# Predictions of a model fitted to DFT for possibly hypothetical materials (not calculations)

According to ML-DFT (r2SCAN), a PdW/amorphous Al₂O₃ gate stack, with 4.5 O/nm² at the interface (remark: a learned potential made the glass; this method failed a lab check) has an effective workfunction Φ_eff of 5.08 eV.
At the ML-DFT (r2SCAN) level, a Be/amorphous ZrO₂ gate stack (remark: a learned potential made the glass; this method failed a lab check) shows an effective workfunction Φ_eff of 3.71 eV.